A fitted model's guesses for known or invented materials (not first-principles results)

Within ML-r2SCAN, Hf4ZnPt3 [P4/mmm, no. 123] is found to have a lowest free-carrier plasma energy of 3.4 eV.

Within ML-r2SCAN, Ti2Pd3Pt3 [Pmmm, no. 47] is found to have a lowest free-carrier plasma energy of 2.2 eV.

SrScPt2Al [I-4m2, no. 119] was studied in ML-r2SCAN, where its lowest free-carrier plasma energy equals 3.5 eV.

InIr4Ga3 [R-3m, no. 166] was studied in ML-r2SCAN, where its lowest free-carrier plasma energy equals 4.4 eV.

La2Pt7As4 [P31m, no. 157] was studied in ML-r2SCAN, where its lowest free-carrier plasma energy equals 1.8 eV.

Within ML-r2SCAN+rVV10, TiTeSe [P2/m, no. 10] is found to have a lowest free-carrier plasma energy of 0.9 eV.

YZnIr4Si2 [R-3m, no. 166] was studied in ML-r2SCAN, where its lowest free-carrier plasma energy equals 3.0 eV.

Within ML-r2SCAN, TaIr5Ga2 [I4/mmm] is found to have a lowest free-carrier plasma energy of 3.0 eV.

Ta5Cr4Rh [P4/mmm, no. 123] was studied in ML-r2SCAN, where its lowest free-carrier plasma energy equals 2.5 eV.

Within ML-r2SCAN+rVV10, Hf2ZrTa3Se12 [Ibam] is found to have a lowest free-carrier plasma energy of 0.8 eV.

CaZn2Ge [P4/mmm, no. 123] was studied in ML-r2SCAN, where its lowest free-carrier plasma energy equals 5.4 eV.

Sc15Al5Ga8Sn6 [R32, no. 155] was studied in ML-r2SCAN, where its lowest free-carrier plasma energy equals 1.5 eV.

Within ML-r2SCAN, LuMn4Al8 [I4/mmm, no. 139] is found to have a lowest free-carrier plasma energy of 2.4 eV.

Within ML-r2SCAN, Ca4Pu2Ir5Ru [P2_1/m, no. 11] is found to have a lowest free-carrier plasma energy of 1.2 eV.

Within ML-r2SCAN, Ni2Ga2Ge [P-3m1, no. 164] is found to have a lowest free-carrier plasma energy of 4.4 eV.

Ni5Au6Ga [Cmmm, no. 65] was studied in ML-r2SCAN, where its lowest free-carrier plasma energy equals 4.3 eV.

LaCu3Pd3 [C2/m, no. 12] was studied in ML-r2SCAN, where its lowest free-carrier plasma energy equals 3.0 eV.

SrPd2Ga3 [Cmcm] was studied in ML-r2SCAN, where its lowest free-carrier plasma energy equals 3.6 eV.

Within ML-r2SCAN, Y4PtGa3 [Pmm2, no. 25] is found to have a lowest free-carrier plasma energy of 1.5 eV.

Within ML-r2SCAN, BaNi2Ir [R-3m, no. 166] is found to have a lowest free-carrier plasma energy of 1.1 eV.

ScYAs2 [R-3m, no. 166] was studied in ML-r2SCAN, where its lowest free-carrier plasma energy equals 2.3 eV.

La2Sm3Ti3Zn9Si3 [Cmcm] was studied in ML-r2SCAN, where its lowest free-carrier plasma energy equals 1.2 eV.

Ti12Cr5Co10Re15Ni8 [Cm] was studied in ML-r2SCAN, where its lowest free-carrier plasma energy equals 1.5 eV.

Within ML-r2SCAN, LaZn2MgPt [P-3m1, no. 164] is found to have a lowest free-carrier plasma energy of 4.0 eV.

SnPtAl2 [P4/mmm] was studied in ML-r2SCAN, where its lowest free-carrier plasma energy equals 6.7 eV.

Within ML-r2SCAN+rVV10, HfTa2SnB4S2 [P-6m2, no. 187] is found to have a lowest free-carrier plasma energy of 1.4 eV.

Within ML-r2SCAN, CrMgB [P-62m] is found to have a lowest free-carrier plasma energy of 1.1 eV.

Au2Rh2In [Immm, no. 71] was studied in ML-r2SCAN, where its lowest free-carrier plasma energy equals 3.5 eV.

Within ML-r2SCAN, MgNi2In6 [C2/m, no. 12] is found to have a lowest free-carrier plasma energy of 4.6 eV.

Mg2Ni3Zn [P6_3/mmc, no. 194] was studied in ML-r2SCAN, where its lowest free-carrier plasma energy equals 3.7 eV.

La2C2N [C2/m, no. 12] was studied in ML-r2SCAN, where its lowest free-carrier plasma energy equals 2.4 eV.

Within ML-r2SCAN, Mn2Pt5Al [P4/mmm, no. 123] is found to have a lowest free-carrier plasma energy of 3.7 eV.